Slide 4: KAgCuF₆ (space group #227) at a glance
ML-estimated volume per atom: 14.95 Å³/atom
Slide 4: YCoAs (F-43m) at a glance
ML-estimated lattice parameter a: 5.071 Å
Slide 4: Sn₀.₂Ge₀.₈ at a glance
ML-estimated highest optical mode frequency: 300 cm⁻¹
Slide 4: RbMnTaO₄ at a glance
ML-estimated volume per atom: 15.78 Å³/atom